Machine-learning estimates, not calculations

[ML-r2SCAN meta-GGA] OZn, Mn interstitial migration, singly positive: migration barrier = 0.69 eV